Estimated by a model fitted to DFT

formula & symmetry & system & method & remark & result \\
\hline
θ-Al2O3 & - & 1NN complex of one Be atom in an interstitial position with the C_i defect & surrogate HSE06 & shallow levels aren't counted & transition level below conduction band (0/-2) 0.27 eV \\
2H-MoS2 & - & one Y atom in place of a host Mo atom as a nearest neighbour of one Al atom in place of a host Mo atom & ML-estimated HSE06 & - & binding energy (positive if they attract) (between neutral defects) 0.45 eV \\
monoclinic HfO2 & - & Nb at a site normally held by Hf and one K atom in place of a host Hf atom on neighbouring sites & ML-HSE06 & shallow levels aren't counted & transition level above valence band (-2/-3) 4.52 eV \\
HfZrO4 & Pc & one Al atom in place of a host Hf atom in the first coordination shell of Zn occupying one Hf site, an ordered alloy & ML-estimated HSE06 & shallow levels aren't counted & location of ε(0/-1) above the valence band edge 0.96 eV \\